1. UCuTlSe₃ (space group #63): ML-r2SCAN+rVV10 universal anisotropy index (5G_V/GR + KV/KR − 6) 1.73
2. ZrScNi2Ge2 (space group P-3m1): ML-r2SCAN atomic volume 15.7 A^3/atom